These calculated values have been blurred a little, so none is exact.

As for the K-S pair (K_i–S_O) in quartz (SiO2) (P3221) (remark: S_O–K_i(+1) is lower with its parts further apart; the host may rearrange around S_O–K_i(-1)), the transition level above valence band (+1/-1) with approximate hybrid DFT (HSE06) comes out at about 6.66 eV.
Within the approximate hybrid DFT (HSE06) approximation, the transition level above valence band (-1/-2) for Ti on Si's site next to interstitial C in 4H-SiC (P63mc) takes the value about 1.88 eV.
If approximate hybrid DFT (HSE06) is used for the vacancy-F pair (Va_Al–F_O) in rhombohedral AlLaO3 (R-3c) (remark: the host may rearrange around F_O–v_Al(+2); the host may rearrange around F_O–v_Al(+1)), the resulting transition level above valence band (+2/+1) is -0.07 eV.
What does approximate PBE0 give for the transition level above valence band (+2/0) of the H-N pair (H_i–N_O) in HfSiO4 (I41/amd)? 1.09 eV.
We consider the N-Al pair (N_O–Al_Si) in zircon (ZrSiO4) (remark: Al_Si–N_O(+6) has rearranged away from the named sites; Al_Si–N_O(+6) may not be converged; Al_Si–N_O(+4) has rearranged away from the named sites), for which the approximate DFT (r2SCAN) transition level above valence band (+6/+4) is about -0.2 eV.
The transition level above valence band (+2/+1) for the F-B pair (F_O–B_Be) in wurtzite BeO (remark: B_Be–F_O can rearrange into a lower defect), according to approximate hybrid DFT (HSE06), is about 5.95 eV.
The short answer is that the approximate DFT (r2SCAN) transition level above valence band (+1/0) for the P-Mg pair (P_Si–Mg_Si) in alpha-quartz SiO2 (remark: the host may rearrange around Mg_Si–P_Si(+1)) is about 0.58 eV.
Here the transition level above valence band (0/-1) for La on Ca's site next to Na on Ca's site in CaF2 (Fm-3m) is given by approximate hybrid DFT (HSE06) as about 8.90 eV.
Checked the approximate hybrid DFT (HSE06) transition level above valence band (-2/-3) for a tungsten–selenium divacancy (Va_W–Va_Se) in 2H-WSe2 (remark: v_Se–v_W(-3) may not be converged; the host may rearrange around v_Se–v_W(-2)) and got 1.54 eV.
Approximate hybrid DFT (HSE06) puts the transition level above valence band (+3/+1) for the Y-N pair (Y_Al–N_O) in sapphire (Al2O3) (remark: the host may rearrange around N_O–Y_Al(+3)) at about 0.8 eV.
For a system consisting of the N-Cl pair (N_Te–Cl_Te) in ZnTe (F-43m) (remark: the host may rearrange around Cl_Te–N_Te(-2)), the approximate DFT (r2SCAN) transition level above valence band (0/-2) is about 1.34 eV.
Applied to the Ta-Ca pair (Ta_Hf–Ca_Hf) in monoclinic HfO2 (remark: the host may rearrange around Ca_Hf–Ta_Hf(+1)), approximate PBE0 gives the transition level above valence band (+1/-1) as 1.2 eV.
